PbBi3O [P4/mmm, No. 123], (112) surface plane
functional: ML-r2SCAN+rVV10
E_surf: 0.37 J/m2

GaCdRbF6 [Imma, No. 74]
functional: ML-HSE06
optical dielectric constant: 2.06

HfSrN2 [P4/nmm, No. 129], Hf-site Dy (DyHf), at the chemical potential limit most favorable to the defect
functional: ML-r2SCAN with HSE06 band edges
remark: further charges may be stable
defect formation energy E^f for a mid-gap Fermi level: 0.90 eV

Ir3Ca4C5 [C2/m, No. 12]
functional: ML-r²SCAN
intraband plasma frequency: 2.41 eV

a-Si19.9Al13.1Ti2.5O64.5
functional: ML-r²SCAN
remark: a learned potential made the glass
formation energy per atom: -2.99 eV per atom

cesium calcium chloride [Pnma, No. 62], (101) surface plane
functional: ML-r2SCAN+rVV10
E_vac − E_VBM: 6.73 eV

antimony oxychloride [P21/c, No. 14], (001) surface plane, from the bulk band edges
functional: ML-r²SCAN
E_vac − E_VBM: 6.68 eV

fcc platinum, dilute limit of Cu doping
functional: ML-r²SCAN
heat of solution with respect to the pure elemental solute: -0.45 eV

a-Si19.7Zr10.7Ti3O66.7
functional: ML-r²SCAN
remark: a learned potential made the glass
estimated E_gap (incl. tail states): 3.59 eV

Ba6Si5N2 [Pmmn, No. 59], neutral N vacancy (VN), μ_N at the N-rich limit
functional: ML-r²SCAN
formation energy E_f: 2.05 eV

Mg3Cs2F8 [Cmmm, No. 65]
functional: ML-r²SCAN
K0: 58 GPa

Ca2Au3 [Immm], (105) surface
functional: ML-r²SCAN
E_surf: 0.74 J/m2

InNa3Sb2 [P21/c, No. 14]
functional: ML-HSE06
estimated band-gap energy: 0.90 eV

Ti [P63/mmc], dilute Mn solute
functional: ML-r²SCAN
heat of solution with respect to the pure elemental solute: 0.12 eV

FeRh(110) [Pm-3m] covered by BeSe(110) [F-43m]
functional: ML-r2SCAN+rVV10
remark: this method failed a lab check
ideal work of separation (W_sep): 1.70 J/m2

PuInLiS4 [P4322, No. 95], neutral S vacancy (VS), μ_S at the S-rich limit
functional: ML-r²SCAN
formation energy E_f: 1.80 eV

Ni4Np3La3HO20 [Ibam, No. 72]
functional: ML-r2SCAN+U+rVV10
mh*: 5.7 m_e

Zn2AgTlSe4 [I-42m, No. 121]
functional: ML-r²SCAN
optical dielectric constant: 9.1

potassium tetratitanate [P-3c1, No. 165]
functional: ML-HSE06
remark: without LO-TO splitting
top zone-centre optical mode: 868 1/cm

zinc molybdate [Cmcm, No. 63]
functional: ML-HSE06
optical dielectric constant: 3.59

CrMgLa2O6 [P-1, No. 2]
functional: ML-r2SCAN+U
mh*: 6.7 m_e

K4Nb2O7 [C2/m]
functional: ML-r²SCAN
mh*: 7.1 m_e

Hf2PbO2 [I4/mmm, No. 139]
functional: ML-r²SCAN
E_f: -2.27 eV per atom

ZnAgNaSiS4 [Pc, No. 7]
functional: ML-r2SCAN+rVV10
remark: without LO-TO splitting
top zone-centre optical mode: 530 1/cm